BeCdSi2As4 (I-4) / ML-GW (G₀W₀@r2SCAN) / estimated band gap including spin-orbit coupling: 1.9 eV
Mg2GaSn (P2_1/m) / ML-r2SCAN / estimated band gap including spin-orbit coupling: 0.0 eV
Pa2W3Si4 (P2_1/c) / ML-r2SCAN / estimated band gap including spin-orbit coupling: 0.0 eV
HfZr2Ge2Pd2P4 (Pm) / ML-HSE06 / estimated band gap including spin-orbit coupling: 0.0 eV